crystal & space group & system & theory & remark & result \\
\hline
Ga$_{4}$HgAs$_{4}$Se & R3m, rhombohedral & Si$_{As}$ & ML-DD-RSH-CAM & further charges may be stable & acceptor ionization energy (-/0) 0.1 eV \\
ZrTlKS$_{3}$ & P2$_{1}$/m, monoclinic & - & ML-r2SCAN+rVV10 & - & predicted energy band gap 1.3 eV \\
RbCsSiSeS$_{2}$(10$\bar{1}$) surface & C2/m, monoclinic & from the bulk band edges & ML-HSE06 hybrid DFT & - & ionization potential 4.8 eV \\
amorphous Ti0.7Hf0.3O2 on InGaAs2 & - & - & ML-r2SCAN with hybrid band edges & a learned potential made the glass; this method failed a lab check & conduction band offset (Ti$_{0.7}$Hf$_{0.3}$O$_{2}$ relative to InGaAs$_{2}$) 1.7 eV \\
MgSiF$_{6}$(0001) surface & P6$_{3}$22, hexagonal & from the bulk band edges & ML-HSE06 hybrid DFT & - & ionization potential 12.0 eV \\
Co$_{23}$TaLa$_{42}$Te$_{2}$O$_{7}$ & C222, orthorhombic & - & ML-r2SCAN meta-GGA & - & ħω_p 1.4 eV \\
Sn$_{2}$Al$_{3}$Sr$_{3}$SbO$_{14}$ & P$\bar{1}$, triclinic & - & ML-r2SCAN meta-GGA & - & total (electronic + ionic) dielectric constant 10 \\
MgTe(211) surface & F$\bar{4}$3m, cubic & - & ML-r2SCAN+rVV10 & - & ionization potential 5.7 eV \\
Al (111) on a Zr-terminated orthorhombic perovskite-structured SrZrO$_{3}$ (101) substrate & - & - & ML-r2SCAN+rVV10 with HSE06 band edges & - & electron injection barrier 1.3 eV \\
Sc$_{2}$KS$_{3}$(0001) surface & P$\bar{3}$m1, trigonal & - & ML-r2SCAN+rVV10 & - & surface energy γ 0.6 J m-2 \\
La (111) on a S-terminated 211 MAX-structured Ti$_{2}$SC (0001) substrate & - & - & ML-r2SCAN+rVV10 & this method failed a lab check & work of interfacial separation per unit area 3.0 J m-2 \\
Zr (0001) on an Al$_{2}$O$_{3}$ (11$\bar{2}$0) (corundum type) substrate & - & - & ML-r2SCAN+rVV10 with HSE06 band edges & - & electron injection barrier 2.8 eV \\
GaRu$_{2}$Yb(100) surface & Fm$\bar{3}$m, cubic & - & ML-r2SCAN meta-GGA & - & surface energy γ 1.5 J m-2 \\
GaAs/In$_{0.625}$Al$_{0.375}$As$_{0.375}$P$_{0.625}$ heterostructure on a (001) GaAs substrate & - & - & ML-HSE06 + SOC & this method failed a lab check & hole barrier from GaAs into In$_{0.625}$Al$_{0.375}$As$_{0.375}$P$_{0.625}$ 0.3 eV \\
amorphous P2Hf2O9 on 4H-SiC & - & - & ML-r2SCAN with hybrid band edges & a learned potential made the glass; this method failed a lab check & conduction band offset (P$_{2}$Hf$_{2}$O$_{9}$ relative to 4H-SiC) 2.6 eV \\
Hf$_{3}$N$_{2}$ & I4/mmm, tetragonal & - & ML-r2SCAN meta-GGA & - & E$_{f}$ -1.5 eV atom⁻¹ \\